formula  functional  remark  formation energy [eV/atom]
amorphous AgSe (atomic ratio Ag:Se = 14:86)  ML-r2SCAN+rVV10  a learned potential made the glass  0.1
amorphous Bi59Ir41 oxide  ML-r2SCAN+rVV10  a learned potential made the glass  -1.3
amorphous Si–B–Zr–O–N (17.8 at.% Si, 12.1 at.% B, 7.9 at.% Zr, 47.2 at.% O and 14.9 at.% N)  ML-r2SCAN+rVV10  a learned potential made the glass  -2.5
amorphous GeTeSe (atomic ratio Ge:Te:Se = 42:43:15)  ML-r2SCAN+rVV10  a learned potential made the glass  0.0
amorphous Ta70Si22Ba8 oxide  ML-r2SCAN+rVV10  a learned potential made the glass  -3.1
amorphous Y–Hf–Ta–O (27.3 at.% Y, 7.5 at.% Hf, 2.6 at.% Ta and 62.5 at.% O)  ML-r2SCAN+rVV10  a learned potential made the glass  -3.8
amorphous B27As16Se57  ML-r2SCAN+rVV10  a learned potential made the glass  -0.2
amorphous As13Ge22P5Se60  ML-r2SCAN+rVV10  a learned potential made the glass  -0.1